Properties predicted by machine learning for possibly hypothetical materials (not first-principles results).

ML-r2SCAN+rVV10 gives amorphous In64Ga18Zn15Ge3 oxide (remark: a learned potential made the glass) a volumetric mass density of 6.40 g/cm³. ML-r2SCAN+rVV10 predicts that amorphous zinc tin magnesium indium oxide (Zn0.44Sn0.21Mg0.19In0.16O1.29) (remark: a learned potential made the glass) has a volumetric mass density of 5.75 g/cm³.